formula  symmetry  functional  predicted energy gap [eV]
Rb2CsBi2Cl9  P321  ML-HSE06  3.90
Ba2VSbO6  Pmmn  ML-HSE06  3.22